A fitted model's guesses for real and hypothetical materials:

* Cd$_{5}$FeSi$_{6}$O$_{18}$ (P$\bar{1}$): ML-r2SCAN+U (remark: without LO-TO splitting) highest zone-center phonon 1077 cm⁻¹